Rb2Al10Cu3Ag5Se20 (space group I-4) / ML-r²SCAN+rVV10 and r²SCAN / maximum shear piezoelectric charge constant 7.9 pC/N
Sc2RuIn (space group Fm-3m) / ML-DFT (r2SCAN) / wavelength of the dip in R(λ) 595 nm